Approximate values: calculated results with some random noise added.

We consider F migration by the vacancy mechanism in HfSiO4 (I41/amd, zircon-type, on O's site, paired with a vacancy of O, charge +3) (remark: The guest and the vacancy have formal charges of one sign, so they may repel, and be kept together only by the definition; The r2SCAN search in 324 sites also met a path whose top is at only about 1.7 eV), for which the approximate DFT-r2SCAN highest transition-state energy among solute hops is about 2.4 eV.
[approximate r²SCAN+rVV10 with HSE06 band edges] The electron barrier from CdTe into HfS3 for HfS3(001) on a CdTe(110) substrate is -1.06 eV.
Density functional theory with approximate DFT-r2SCAN puts the migration energy in the (0 0 1) plane for C migration by the interstitial mechanism in LaAlO3 (R-3c, rhombohedral, charge +4) at 1.63 eV.
The approximate DFT-HSE06 functional places the segregation energy from bulk Si for an interfacial Tl_Ge or Tl_Si defect in the Ge/Si(111) heterostructure (at a coverage of 1.95 × 10¹⁴ atoms cm⁻²) at about -0.36 eV.
This section concerns a Σ5(310) grain boundary in Mo with a vacancy at the tight site in a 2-fold supercell, whose segregation energy per defect in approximate DFT-r2SCAN is about -0.87 eV.
